Machine-learning estimates, not calculations

When In_i in the +3 charge state in cuprite Cu2O is calculated with ML-estimated HSE06, the migration barrier is 0.62 eV.